Surrogate-model predictions

estimated HSE06 predicts that an O–Be defect pair (O_{i}–Be_{In}) in bixbyite diindium trioxide has a binding energy (positive if they attract) (Be_In(0) + O_i(+1) → Be_In–O_i(+1)) of 1.77 eV.
ML-estimated r2SCAN gives diffusion of Si-site Sr via Si vacancies in cubic SiC (carborundum) (F-43m, #216) (3C, charge state 0) a migration barrier of 5.09 eV.
surrogate r2SCAN gives Lu migration by the vacancy mechanism in Rh (Fm-3m) (fcc, on Rh's site, paired with a vacancy of Rh) a migration barrier of 2.1 eV.
ML-HSE06 gives a F–B defect pair (FO–BAl) in α-aluminum(III) oxide a binding energy (positive if they attract) (B_Al(-2) + F_O(+1) → B_Al–F_O(-1)) of 2.13 eV.
estimated r2SCAN predicts that Ru migration by the interstitial mechanism in BAs (F-43m) (zinc-blende, charge 0) has a migration barrier of 1.9 eV.
ML-r2SCAN predicts that Pd_{i} migration in hexagonal BeO (beryllium monoxide) (P63mc, #186) (wurtzite, charge state +1) has a migration barrier of 0.98 eV.
estimated HSE06 gives a C–C defect pair (C_{i}–C_{Si}) in beta-trisilicon tetranitride a binding energy (positive if they attract) (C_Si(0) + C_i(+2) → C_Si–C_i(+2)) of 3.23 eV.
ML-estimated HSE06 predicts that a S–Cu defect pair (SO–CuZr) in monoclinic ordered Hf0.5Zr0.5O2 (Pc, #7) (long-range-ordered alloy) (remark: shallow levels aren't counted) has a transition level above valence band (-1/-2) of 2.86 eV.